Estimated by a model fitted to DFT

estimated HSE06 hybrid DFT run on monoclinic HfO2, In-C pair (In_{Hf}–C_{i}) (remark: shallow levels aren't counted) finished: transition level above valence band (0/-1) = 3.39 eV